Estimates for ideal, clean interfaces

We ran ML-predicted r2SCAN+rVV10 on P63/mmc Tl(10-11) on C2/m Nb6C5(11-1) and found that its W_sep is 1.9 J/m².